Estimated by a model fitted to DFT

At the estimated HSE06 level, a defect pair of a carbon-for-zirconium substitution and a titanium-for-zirconium substitution in monoclinic zirconium(IV) oxide (remark: shallow levels aren't counted) shows a (+2/+1) double donor level above the valence band of 0.52 eV.
At the surrogate HSE06 level, Hf on O's site next to Ti on Hf's site in monoclinic HfO2 (space group P21/c) (remark: shallow levels aren't counted) shows a (0/−1) acceptor level above the valence band of 4.26 eV.
According to ML-predicted HSE06, a defect pair of a sulfur-for-nitrogen substitution and a tungsten-for-gallium substitution in wurtzite gallium mononitride (space group P6_3mc) (remark: shallow levels aren't counted) has a (+3/+2) triple donor level above the valence band of 1.05 eV.
According to estimated HSE06, a defect pair of a sulfur-for-oxygen substitution and interstitial vanadium in B4 zinc monoxide (remark: shallow levels aren't counted) has a (+3/+2) triple donor level above the valence band of 1.23 eV.